These calculated values have been blurred a little, so none is exact.

Result for the Si0.5Ge0.5/Si(110) heterointerface (remark: the alloy is an ordered stand-in), approximate DFT-HSE06 level, conduction band offset (Si0.5Ge0.5 less Si): -0.08 eV.
[approximate PBE0] The binding energy (positive if they attract) (Y_Al(0) + v_O(+1) → Y_Al–v_O(+1)) for the Y-vacancy pair (Y_Al–V_O) in alpha-aluminium oxide (#167) is 1.16 eV.
In the case of sample 1 of the Si/amorphous Ti0.50Si0.50 junction with Si replaced by S at site 9 of the film (neighbour shell of 6 Ti and 3 Si), the shift of the electron barrier from approximate HSE06+SOC is about -0.03 eV.
For Hf3Si2 on diamond(001) (remark: this method failed its lab check), we find the approximate r2SCAN with HSE06 band edges hole barrier to be 0.92 eV.
The predicted migration barrier (in all three dimensions) for diffusion of O-site F via O vacancies in SiO2 (silicon dioxide) (#154, α-quartz, q=+1) (remark: r2SCAN's barrier changed by +0.31 eV from the smaller supercell to the larger, so it may not be converged in the cell's size; The r2SCAN search in 72 sites also met a path whose top is at only about 4.1 eV; At the highest saddle the closed shell isn't the lowest electronic state), using approximate DFT-r2SCAN, is about 4.46 eV.
Turning to TaB/CdTe (001) (remark: this method failed its lab check), the approximate r2SCAN with HSE06 band edges hole barrier amounts to 0.6 eV.
Approximate r2SCAN (VASP, relaxed, k points: 4) shift of the electron barrier for As substituting for Si in plane 5 (site 1, 4 Si neighbors) at the a-Ti0.50Si0.50/Si interface, sample 3: about -0.42 eV.
Here the transition level above valence band (+1/-1) for Sn on Al's site in wurtzite AlN (P63mc) is given by approximate DFT-r2SCAN as 4.03 eV.
Checked the approximate DFT-r2SCAN transition level above valence band (+2/+1) for the Nb-O pair (Nb_Hf–O_i) in m-hafnium dioxide (remark: Nb_Hf–O_i(+1) is lower with its parts further apart) and got 0.53 eV.
Within approximate r2SCAN+rVV10, the unrelaxed work of separation for ML PtSe2 on an Al (111) electrode comes to about 0.6 J/m².
Within the approximate DFT-r2SCAN approximation, the activation energy of diffusion for Pt migration by the vacancy mechanism in Cu (Fm-3m, fcc, on Cu's site, paired with a vacancy of Cu) takes the value 2.13 eV.
For Se substituting for Si in plane 2 (site 1, 4 Si neighbors) at the a-Ti0.50Si0.50/Si interface, sample 14, the shift of the electron barrier at the approximate HSE06+SOC level of theory is -0.2 eV.
